Estimates for ideal, clean interfaces

crystal & method & remark & work of separation [J/m²] \\
\hline
film of cubic C(110) on BaZrO3(110) & surrogate r2SCAN+rVV10 & - & 2.15 \\
film of ZrN(100) on SrMg2As2(0001) & surrogate r2SCAN+rVV10 & this method failed a lab check: work of separation & 0.98 \\
film of Ta5B6(111) on Pt(100) & surrogate r2SCAN+rVV10 & - & 5.05 \\
Pm-3m SrTl(110) on C2/m Ga2O3(100) & surrogate r2SCAN+rVV10 & this method failed a lab check: work of separation & 1.2 \\
Pm-3m LaSn3(100) on Pnma PbBr2(100) & surrogate r2SCAN+rVV10 & this method failed a lab check: work of separation & 0.76 \\
film of Ta(100) on TbNiSb(100) & surrogate r2SCAN+rVV10 & this method failed a lab check: work of separation & 3.25 \\
film of LiGa(100) on CuAu(001) & surrogate r2SCAN+rVV10 & - & 2.58 \\
film of CoPt(001) on Cs2PbCl6(100) & surrogate r2SCAN+rVV10 & this method failed a lab check: work of separation & 0.56 \\
film of V2GaC(10-10) on AgCoO2(10-10) & surrogate r2SCAN+rVV10 & this method failed a lab check: work of separation & 2.51 \\
C2/m TaSb2(20-1) on P-3m1 BaMg2As2(10-11) & surrogate r2SCAN+rVV10 & this method failed a lab check: work of separation & 0.66 \\
I4/mmm KAgO(101) on Fm-3m BaF2(110) & surrogate r2SCAN+rVV10 & - & 0.51 \\
film of AuSn(0001) on Nb3Ge(100) & surrogate r2SCAN+rVV10 & - & 3.36 \\